Within ML-r2SCAN+rVV10, ScIn3Se6(1 0 -1) in P2_1/m (from the bulk band edges) is found to have an ionization potential (IP) of 5.74 eV.
AgRa2F8(0 1 0) in Immm (from the bulk band edges) was studied in ML-r2SCAN, where its ionization potential (IP) equals 8.01 eV.
Within ML-r2SCAN, Cr2YRbO8(0001) in P-3m1 (from the bulk band edges) is found to have an ionization potential (IP) of 6.45 eV.
Within ML-HSE06, the (001) surface of RaUPdO2F6 in P-1 (from the bulk band edges) is found to have an ionization potential (IP) of 7.46 eV.
Within ML-HSE06, Lu2Si2Po7(1 1 1) in C2/m (from the bulk band edges) is found to have an ionization potential (IP) of 4.87 eV.
HgMgS3O8(0 1 0) in Pmc2_1 (from the bulk band edges) was studied in ML-r2SCAN, where its ionization potential (IP) equals 7.80 eV.
Within ML-HSE06, HPrO2(0 0 1) in P2_1/c (from the bulk band edges) (remark: 4f levels left out) is found to have an ionization potential (IP) of 5.89 eV.
ZnBa2Ge2O7(2 0 1) in P-42_1m (from the bulk band edges) was studied in ML-HSE06, where its ionization potential (IP) equals 7.10 eV.
stannite-type copper magnesium tin sulfide(0 0 1) (from the bulk band edges) was studied in ML-HSE06, where its ionization potential (IP) equals 5.58 eV.
The (110) surface of Zn8B9P2C2Se2N11 in Cmcm (from the bulk band edges) was studied in ML-HSE06, where its ionization potential (IP) equals 5.65 eV.
The (10-110) surface of KErS2 in R-3m (from the bulk band edges) was studied in ML-r2SCAN+rVV10 (remark: 4f levels left out), where its ionization potential (IP) equals 5.02 eV.
Within ML-r2SCAN, the (10-1) surface of Mg2BiSbO6 in C2/m (from the bulk band edges) is found to have an ionization potential (IP) of 6.08 eV.
Co2CrSi6(10-11) in P6_222 (from the bulk band edges) was studied in ML-HSE06, where its ionization potential (IP) equals 4.89 eV.
The (011) surface of SrCa2Si3O9 in P-1 (from the bulk band edges) was studied in ML-r2SCAN, where its ionization potential (IP) equals 6.44 eV.
A (1 0 -2)-oriented surface of magnesium gallium selenide (MgGa2Se4) in P2/m (from the bulk band edges) was studied in ML-r2SCAN+rVV10, where its ionization potential (IP) equals 6.05 eV.
Within ML-HSE06, Rb3Cs2IO6(1 3 1) in C2/m (from the bulk band edges) is found to have an ionization potential (IP) of 4.16 eV.
Within ML-r2SCAN, a (2 1 0)-oriented surface of cupric oxide (CuO) in Fm-3m (from the bulk band edges) is found to have an ionization potential (IP) of 5.30 eV.
ordered K1.5Rb1.5AmSb2O6(0 0 1) in P2_12_12_1 (from the bulk band edges) was studied in ML-HSE06, where its ionization potential (IP) equals 3.50 eV.
The (10-11) surface of MoN2 in P63/mmc (from the bulk band edges) was studied in ML-HSE06, where its ionization potential (IP) equals 4.78 eV.
The (100) surface of NaCrSi2O6 in C2/c (from the bulk band edges) was studied in ML-r2SCAN+U, where its ionization potential (IP) equals 4.43 eV.
TiCa2Se4(0 1 0) in Pbca (from the bulk band edges) was studied in ML-r2SCAN+rVV10, where its ionization potential (IP) equals 5.61 eV.
YRbTe2(10-10) in P6_3/mmc (from the bulk band edges) was studied in ML-HSE06, where its ionization potential (IP) equals 4.47 eV.
ZrScCoO5(0 1 0) in Cc (from the bulk band edges) was studied in ML-r2SCAN+U, where its ionization potential (IP) equals 6.62 eV.
CoCdSe2O8(1 1 0) in Cmmm (from the bulk band edges) was studied in ML-HSE06, where its ionization potential (IP) equals 8.52 eV.
Within ML-HSE06, Ni2FeZn2F11(1 1 -3) in Cm (from the bulk band edges) is found to have an ionization potential (IP) of 9.42 eV.
Y4P6Se18(1 0 0) in P2_1/c (from the bulk band edges) was studied in ML-HSE06, where its ionization potential (IP) equals 6.37 eV.
Within ML-HSE06, the (100) surface of BaGeO2 in P21/c (from the bulk band edges) is found to have an ionization potential (IP) of 5.04 eV.
Within ML-HSE06, the (001) surface of Li6MnSe4 in C2/m (from the bulk band edges) is found to have an ionization potential (IP) of 4.81 eV.
Within ML-r2SCAN, the (20-1) surface of Sr2Cu(NbO4)2 in C2/m (from the bulk band edges) is found to have an ionization potential (IP) of 4.62 eV.
Within ML-r2SCAN+rVV10, AlBa3Sb3(0 1 0) in Pnma (from the bulk band edges) is found to have an ionization potential (IP) of 3.16 eV.
The (010) surface of C13H13N3O4 in Pc (from the bulk band edges) was studied in ML-HSE06, where its ionization potential (IP) equals 5.90 eV.
AlYO2Te(1 0 0) in Cmc2_1 (from the bulk band edges) was studied in ML-HSE06, where its ionization potential (IP) equals 4.54 eV.